Estimates for ideal, clean interfaces

tungsten carbide-structured TaN(10−10) covered by Na(110) by ML-estimated r2SCAN+rVV10 (remark: this method has passed no lab check, and failed one on pairs that react) => work of separation 1.36 J/m²
Sr(10-11)/Mg(10-10) by ML-estimated r2SCAN+rVV10 => work of separation 1.09 J/m²
Pm-3m SrMnO3(100) on Pnma BaCO3(101) by ML-estimated r2SCAN+rVV10 => work of separation 1.15 J/m²
CuAu(001)/CuTe(001) by ML-estimated r2SCAN+rVV10 => work of separation 1.43 J/m²